Q: What does ML-r2SCAN meta-GGA give for RhCu6(10-10) in R-3m, rhombohedral?
A: The work function φ is 4.67 eV.

Task: estimate the ML-r2SCAN meta-GGA result for Ni and Ga on each other's sites in HfNi4Ga3 in P4/mmm (charge: 0).
Answer: formation energy of a close antisite pair 0.89 eV